{"compound": "Y4Hf2Sc2SnAs3", "space_group": "R-3m", "method": "ML-HSE06", "estimated band gap [eV]": 0.00}